formula, space group, system, functional, result
Au2Y3Zn, "P-3m1, #164", -, ML-DFT (r2SCAN), predicted band gap 0.00 eV
CoCr(PO4)2, P21/m, -, ML-r²SCAN+U, rigidity modulus 58 GPa
Ba2LiN4Re(10-2), "P21/m, #11", from the bulk band edges, ML-hybrid DFT (HSE06), ionization energy 3.28 eV
HfScZn, "I4mm, #107", -, ML-DFT (r2SCAN), rigidity modulus 51 GPa